Output of a DFT surrogate for real and hypothetical materials (not simulated directly)

When Sn3GeTe4 (I-43m) is calculated with ML-r2SCAN+rVV10 shifted to the HSE06 gap, the maximum theoretical PV efficiency for a 0.5-micrometer-thick absorber (direct absorption only) is 12.8 %. When Ti$_2$BRh$_2$CuAl$_2$ (P$\bar{4}$m2) is calculated with ML-r²SCAN, the product of resistivity and mean free path is 20.4 ×10⁻¹⁶ Ω m². We ran ML-r²SCAN on In$_5$C$_4$S (I4/m) and found that its stiffness coefficient c$_{13}$ is 38 GPa. When RaNiO$_3$ (P6$_3$/mmc) is calculated with ML-HSE06, the volumetric mass density is 7.82 g cm⁻³. We ran ML-r²SCAN on K$_3$SeBr (R3) and found that its max. longitudinal piezo coefficient d is 10.7 pC/N. We ran ML-r2SCAN+rVV10 on K5Na2HgBiAs2 (Cc) and found that its effective electron mass in the c direction is 0.259 m0. We ran ML-r²SCAN on V$_4$InC$_2$Bi (P$\bar{6}$m2) and found that its cohesive energy E$_c$ is 5.15 eV per atom. We ran ML-r²SCAN on Sc$_2$MgCu$_3$Al$_4$ (P$\bar{4}$m2) and found that its intensity reflection coefficient at 450 nm is 48.7 %.